Surrogate-model predictions

| compound | method | remark | interfacial work of separation [J/m2] |
|---|---|---|---|
| Pm-3m NiAl(110) on Cmc21 SrBi2Ta2O9(110) | surrogate r2SCAN+rVV10 | this method failed a lab check: work of separation | 1.04 |
| yttrium sesquicarbide (100)/CaAg(001) | surrogate r2SCAN+rVV10 | - | 1.6 |
| P4/mmm CoPt(100) on Fm-3m Rb2Se(110) | surrogate r2SCAN+rVV10 | this method failed a lab check: work of separation | 1.11 |
| wurtzite copper(I) iodide (10-10)/lanthanum fluoride selenide (0001) | surrogate r2SCAN+rVV10 | - | 0.45 |
| Pm-3m VTc(110) on R-3m CuAlO2(01-12) | surrogate r2SCAN+rVV10 | this method failed a lab check: work of separation | 1.76 |
| hafnium ditelluride (0001)/RbAgO(110) | surrogate r2SCAN+rVV10 | this method failed a lab check: work of separation | 0.36 |
| disilicon dinitride oxide (100)/MgB9N(0001) | surrogate r2SCAN+rVV10 | - | 3.47 |
| trinickel diselenide (01-12)/terbium arsenide (100) | surrogate r2SCAN+rVV10 | - | 0.78 |
| LaMg(100)/TmTl(110) | surrogate r2SCAN+rVV10 | - | 1.73 |
| dihafnium sulfide (0001)/zinc telluride (100) | surrogate r2SCAN+rVV10 | this method failed a lab check: work of separation | 2.24 |
| titanium silicon carbide (0001)/niobium-tin(110) | surrogate r2SCAN+rVV10 | - | 5.18 |
| niobium monoboride (111)/platinum silicide (011) | surrogate r2SCAN+rVV10 | - | 3.17 |